Surrogate-model predictions

Crystal  Space group  Case  Functional  Result
CdTe  F-43m  C migration by the interstitial mechanism, zinc-blende, charge -2  estimated r2SCAN  diffusion barrier 0.87 eV
zinc-blende ZnTe  -  interstitially diffusing Pt in the +2 charge state  ML-estimated r2SCAN  migration barrier 0.78 eV
Y3Al5O12  -  +2 state of interstitial Cd atoms, garnet  ML-predicted r2SCAN  migration barrier 0.62 eV
GaAs  -  0 state of Pd interstitial, zinc-blende  estimated r2SCAN  diffusion barrier 0.39 eV
ZnSe  F-43m  migration of interstitial Zr, zinc-blende, charge 0  ML-r2SCAN  migration barrier 1.25 eV
wurtzite BeO  -  Hf_Be + V_Be complex [0]  estimated HSE06  migration enthalpy 2.38 eV
GaP  F-43m  B atom at an interstitial site with charge 0, zinc-blende  estimated r2SCAN  long-range migration barrier 0.94 eV
hafnon, HfSiO4  -  +2 state of the interstitial Mn atom  surrogate r2SCAN  hopping barrier for long-range diffusion 0.45 eV
zinc-blende InP  -  diffusing Ge interstitials [+4]  ML-r2SCAN  long-range migration barrier 1.92 eV
SiC  F-43m  interstitial Mn atom carrying total charge 0, 3C  ML-HSE06  migration energy 2.36 eV
Si  Fd-3m  W_i [+2], diamond-cubic  surrogate r2SCAN  migration enthalpy 1.62 eV
ZrO2  -  interstitial Fe atoms carrying total charge 0, tetragonal  ML-estimated r2SCAN  migration energy 1.36 eV
GaSb  F-43m  Hf migration by the interstitial mechanism, zinc-blende, charge +2  ML-estimated HSE06  diffusion barrier 1.51 eV
MgO  Fm-3m  K_Mg with a neighbouring V_Mg with charge -3, rock-salt  estimated r2SCAN  hopping barrier for long-range diffusion 2.34 eV
SnO2  P42/mnm  +2 state of mobile interstitial W, rutile  ML-r2SCAN  hopping barrier for long-range diffusion 1.64 eV
Al2O3  C2/m  Ba migration by the vacancy mechanism, θ-phase, on Al's site, paired with a vacancy of Al, charge -4  ML-estimated r2SCAN  migration barrier 2.99 eV
C  -  H substituting C and migrating via a C vacancy with charge -1, diamond-cubic  surrogate HSE06  migration barrier 4.18 eV
Ge  Fd-3m  Ge-site Fe with an adjacent Ge vacancy with charge +2, diamond-cubic  surrogate HSE06  rate-limiting migration barrier 1.24 eV
GeO2  P42/mnm  interstitial Mn diffusion, rutile, charge +3  ML-predicted r2SCAN  migration enthalpy 0.87 eV
Sc2O3  -  +1 state of the interstitial Co atom, bixbyite  surrogate r2SCAN  migration enthalpy 1.34 eV
AlAs  -  interstitial Sb atom in the -1 charge state, zinc-blende  ML-HSE06  migration enthalpy 1.07 eV
Y2O3  -  P(O) diffusing via V(O) carrying total charge -1, bixbyite  ML-r2SCAN  migration energy 2.9 eV
La2O3  -  mobile interstitial Sn [+2], hexagonal  surrogate r2SCAN  migration barrier 1.24 eV
rutile TiO2  -  interstitial F atom with charge +1  ML-predicted r2SCAN  migration energy 1.5 eV